Estimates from a network trained on simulations for known or invented materials (not first-principles results)

When amorphous Te61Ta28Sb11 oxide is calculated with ML-r2SCAN with HSE06's shift (remark: a learned potential made the glass; this method failed a lab check), the estimated optical gap E_opt from Tauc extrapolation is 3.74 eV. We ran ML-r2SCAN+rVV10 on the (20-1) surface of bismuth chloride (Bi2Cl5) in C2/m and found that its E_vac − E_VBM is 7.31 eV. When the In0.375Ga0.625As0.4375P0.5625/InP heterojunction, coherently strained to (110)-oriented GaAs is calculated with ML-HSE06+SOC (remark: this method failed a lab check), the valence-band edge of In0.375Ga0.625As0.4375P0.5625 above that of InP is 0.05 eV. We ran ML-r2SCANh on ZnCe(BO3)2 in P1 and found that its total (electronic + ionic) dielectric constant is 15.7. When a PdTi gate on a-HfO2 is calculated with ML-r²SCAN (remark: a learned potential made the glass), the ideal work of separation with unrelaxed surfaces is 3.07 J/m2. We ran ML-r2SCAN+rVV10 on the CuZn(110)/Sn-ended Zr2SnC(0001) interface (remark: this method failed a lab check) and found that its work of separation W_sep is 2.20 J/m2. We ran ML-r²SCAN on intermetallic Ti3CoNi in Cmcm and found that its estimated band gap is 0.00 eV. We ran ML-r²SCAN on the (12-32) surface of chromium titanium vanadium telluride (CrTiVTe4) in R3m and found that its Ead of H using r²SCAN is 0.12 eV.